Learned estimates of DFT results for known or invented materials (not first-principles results)

Calculations on glassy Si$_{0.75}$Y$_{0.25}$O$_{1.88}$ with an ML model of a learned potential yield a density of 2.9 g/cc.
Calculations on hexagonal Ra$_3$GaN$_3$ (space group P6$_3$/m, #176) with ML-DFT (r2SCAN) yield an E$_f$ of -0.5 eV atom⁻¹.
With ML-r2SCAN+rVV10 with HSE06 band edges, we obtain for monolayer GaS on Y(10-10) (remark: this method failed a lab check) a barrier height Φ$_{Bn}$ of 1.7 eV.
With ML-DFT (r2SCAN), we obtain for Zr8N7 (space group C2/m) a resistivity ρ at 300 K of 43 μΩ·cm.